Estimates, from a fitted model

Columns: ML-estimated band gap [eV]; ML-estimated heat of formation [eV per atom]
Hg₀.₉₅Ag₀.₀₅I₂, 2.34 -0.34
NaCd₃.₂₅As₃Zn₀.₇₅, 0.59 -0.28
La₃IrBr₂.₇I₀.₃, 0.75 -1.7
Ba₃Ca₆AgO₁₆, 2.40 -2.3
AgSnAsS₄, 1.83 -0.32
RbSc(TeO3)2, 3.92 -2.0
HoInO₃, 3.72 -2.9
SiGe2Se4, 1.82 -0.37
Fe0.54Mn0.46Al2S4, 2.27 -1.2
Er₂Zn₃I₁₂, 3.49 -1.1
SrGd₀.₉₆Dy₀.₀₄BrO₂, 5.14 -3.3
FeZnMo1.5W1.5O8, 1.16 -1.9
AgGa₀.₈Al₀.₂Se₂, 1.94 -0.56
NdScSe3, 1.24 -2.1
CrAs₃O₉, 3.10 -1.6
IrN₂Cl₄O₂, 2.02 -0.23
Zr₀.₉₈Tl₀.₀₂O₀.₉₇Se₁.₀₃, 2.03 -2.6
TlLaSeS, 2.09 -1.7
Rb₂S₀.₉₆Se₀.₀₄, 2.50 -1.3
Gd₀.₉₅Eu₀.₀₅H₂NO₅, 4.74 -1.6
YAsCdSe, 1.46 -1.2
Rb₁.₈₅Cs₀.₁₅SnCl₆, 4.47 -1.8
CuCrSnSe₃.₈S₀.₂, 0.72 -0.52
K₀.₉₅Cs₀.₀₅InSe₂ [C2/c], 2.57 -1.0